Machine-learning estimates, not calculations

Q: What does ML-r²SCAN+rVV10 give for Li₂Te(111) grown on CaIn₂P₂(101̄2)?
A: The interfacial work of separation is 0.6 J m-2.

Q: What does ML-r²SCAN+rVV10 give for Pmmn Cu3Sn(021) on Pm-3m TaIr3(100)?
A: The interfacial work of separation is 3.8 J m-2.